Rough figures, taken from calculations and perturbed at random

Task: estimate the approximate r2SCAN result for Al_i in the +1 charge state in zinc-blende CdTe.
Answer: energy barrier for diffusion (excluding formation) (in all three dimensions) 1.31 eV

Task: estimate the approximate HSE06 result for the first-neighbour pair formed by substitutional Zr on the Si site and a vacancy left by a missing O atom in low quartz (SiO2).
Answer: pair binding energy for a Fermi level at mid-gap -0.08 eV